Estimates from a network trained on simulations for possibly hypothetical materials:

Ge3IrZn2 in Pm, #6 | ML-r²SCAN | interband ε_2 at 0.5 eV 36.1
silver tetrafluoroaurate in I4/mcm, #140 | ML-r²SCAN | ionic contribution to the dielectric constant 2.23
Lu2NiAg12Se9 in C2/m, #12, 300 K | ML-r2SCAN+rVV10 | κ-weighted median phonon relaxation time 2.77 ps
Hf2N2S in P-3m1 | ML-r²SCAN | DOS effective mass m_d* of the conduction band 0.76 m_0
Ti2Mn3V4Ru3 in Immm, #71 | ML-r²SCAN | volume dependence of the magnetic moment, ∂ln m/∂ln V 3.43
PbNbO4 in I4_1md, #109, 300 K | ML-r2SCAN+U | LTC along the c-axis 2.40 W m⁻¹ K⁻¹
HgAl2O4 in I-4, #82, 300 K | ML-r²SCAN | κ-weighted median phonon relaxation time 8.7 ps
Na3Ru2Cl9 in P6_3/mmc, #194 | ML-r2SCAN+rVV10 | electron effective mass in the ab plane 15.7 m_0